Properties predicted by machine learning for real and hypothetical materials

| Formula | Space group | Functional | Reciprocal dispersive power |
|---|---|---|---|
| C22H32NiO4P2Bi4 | P-1, #2 | ML-r²SCAN+rVV10 shifted to the HSE06 gap | 16 |
| rubidium rhenium oxide Rb4Re2O9 | P1, #1 | ML-r²SCAN shifted to the HSE06 gap | 27 |